Estimates, from a fitted model

For each compound: ML-estimated band gap [eV]; ML-estimated Debye characteristic temperature [K]; ML-estimated heat of formation [eV per atom]; ML-estimated bulk modulus [GPa]
RbSi2P3 | 1.7, 324, -0.49, 39.3
Mg0.4Mn0.6GeN2 | 2.7, 567, -0.56, 161
NaSbV2O8 | 2.5, 380, -2.14, 47.4
O1.8Cd0.2 | 2.4, 245, -0.11, 18.5
BiMgS3 | 1.4, 236, -0.79, 45.0
BaNd1.2La0.8ZnS5 | 2.7, 280, -2.12, 62
BiFe2N3 | 0.41, 369, 0.07, 130
silicon monosulfide | 1.7, 334, -0.59, 28.2